Properties predicted by machine learning for possibly hypothetical materials (not simulated directly)

* AlHfRu (P-62m, no. 189): ML-r2SCAN meta-GGA resistivity times mean free path along best axis 13 ×10⁻¹⁶ Ω m²
* Ti3NiRh2GaAl2 (I4/mmm): ML-r2SCAN meta-GGA resistivity times mean free path along best axis 27 ×10⁻¹⁶ Ω m²
* Co3Hf2Si4 (Cmce, no. 64): ML-r2SCAN meta-GGA resistivity times mean free path along best axis 14 ×10⁻¹⁶ Ω m²
* AlLaSrZn (P4mm, no. 99): ML-r2SCAN meta-GGA resistivity times mean free path along best axis 20 ×10⁻¹⁶ Ω m²
* Y2Ag3ZnGa4 (P-4m2): ML-r2SCAN meta-GGA resistivity times mean free path along best axis 12 ×10⁻¹⁶ Ω m²
* CrN3Yb (Cmcm, no. 63): ML-r2SCAN meta-GGA resistivity times mean free path along best axis 57 ×10⁻¹⁶ Ω m²
* LaNiSi (Pnma): ML-r2SCAN meta-GGA resistivity times mean free path along best axis 15 ×10⁻¹⁶ Ω m²
* As2La2Pt (P6_3/mmc, no. 194): ML-r2SCAN meta-GGA resistivity times mean free path along best axis 86 ×10⁻¹⁶ Ω m²
* Ca2Cr2Sn8Ru5Rh (P1): ML-r2SCAN meta-GGA resistivity times mean free path along best axis 29 ×10⁻¹⁶ Ω m²
* Au21Pt7Ti4 (Cmc2_1, no. 36): ML-r2SCAN meta-GGA resistivity times mean free path along best axis 21 ×10⁻¹⁶ Ω m²
* BaGa2SnZn (Imm2, no. 44): ML-r2SCAN meta-GGA resistivity times mean free path along best axis 19 ×10⁻¹⁶ Ω m²
* Cr2RuTi2V14 (P4/mmm, no. 123): ML-r2SCAN meta-GGA resistivity times mean free path along best axis 7 ×10⁻¹⁶ Ω m²
* Hf5Rh6Au (Immm): ML-r2SCAN meta-GGA resistivity times mean free path along best axis 12 ×10⁻¹⁶ Ω m²
* Ag8As4La10Si5 (Imma, no. 74): ML-r2SCAN meta-GGA resistivity times mean free path along best axis 38 ×10⁻¹⁶ Ω m²
* BiK2SeY (P4/mnc, no. 128): ML-r2SCAN+rVV10 resistivity times mean free path along best axis 166 ×10⁻¹⁶ Ω m²
* AsLa4SSe2 (P2/m, no. 10): ML-r2SCAN+rVV10 resistivity times mean free path along best axis 19 ×10⁻¹⁶ Ω m²
* In3IrMg3Ru2 (P-62m, no. 189): ML-r2SCAN meta-GGA resistivity times mean free path along best axis 14 ×10⁻¹⁶ Ω m²
* Ca2Nb3Sr (Cmmm, no. 65): ML-r2SCAN meta-GGA resistivity times mean free path along best axis 15 ×10⁻¹⁶ Ω m²
* Ag6O11F (Pca21): ML-r2SCAN+U resistivity times mean free path along best axis 25 ×10⁻¹⁶ Ω m²
* Ca2CuRh3Sb4 (P-4m2, no. 115): ML-r2SCAN meta-GGA resistivity times mean free path along best axis 12 ×10⁻¹⁶ Ω m²
* Cu2Rh2Sn5 (P1, no. 1): ML-r2SCAN meta-GGA resistivity times mean free path along best axis 17 ×10⁻¹⁶ Ω m²
* GdSe8Ta4 (P6_3/mmc, no. 194): ML-r2SCAN meta-GGA resistivity times mean free path along best axis 36 ×10⁻¹⁶ Ω m²
* O9ScSr3Ti2 (P-3m1, no. 164): ML-r2SCAN meta-GGA resistivity times mean free path along best axis 37 ×10⁻¹⁶ Ω m²
* Ca2Co4Sb3Sr (P-4m2, no. 115): ML-r2SCAN+rVV10 resistivity times mean free path along best axis 31 ×10⁻¹⁶ Ω m²